Output of a DFT surrogate for known or invented materials (not first-principles results).

Al4 Ga4 Ni2 Pt2 Sr1 in R-3m, rhombohedral by ML-r2SCAN => electron-phonon resistivity at 300 K 13.8 micro-ohm cm
nickel indium telluride Ni3InTe2 in I2_13, cubic by ML-r2SCAN => electron-phonon resistivity at 300 K 36.4 micro-ohm cm
yttrium nickel boride YNi3B2 in P6/mmm, hexagonal by ML-r2SCAN => electron-phonon resistivity at 300 K 29.1 micro-ohm cm
Zr6FeCo in Fd-3m by ML-r2SCAN => electron-phonon resistivity at 300 K 124 micro-ohm cm
ordered Hf0.5Ti0.5Sb in Fm-3m, cubic by ML-PBEsol + SOC => electron-phonon resistivity at 300 K 46.2 micro-ohm cm
Ga3 Ni3 Pt18 Rh15 Ti2 in Cmmm, orthorhombic by ML-r2SCAN => electron-phonon resistivity at 300 K 30.4 micro-ohm cm
sodium lithium germanide NaLiGe in R-3m, rhombohedral by ML-PBEsol => electron-phonon resistivity at 300 K 44.8 micro-ohm cm
SrAl2 in I41/amd by ML-r2SCAN => electron-phonon resistivity at 300 K 33.5 micro-ohm cm
Ag3 Hf2 Mo1 Ta6 V12 in Cm, monoclinic by ML-r2SCAN => electron-phonon resistivity at 300 K 116 micro-ohm cm
Na-Cd compound Na7Cd5 in C2/m, monoclinic by ML-r2SCAN => electron-phonon resistivity at 300 K 27.4 micro-ohm cm
V-Mo compound VMo7 in P4/mmm, tetragonal by ML-PBEsol => electron-phonon resistivity at 300 K 5.6 micro-ohm cm
Al3 Cu6 Ir3 Mo1 Sc3 in Fm-3m, cubic by ML-r2SCAN => electron-phonon resistivity at 300 K 62 micro-ohm cm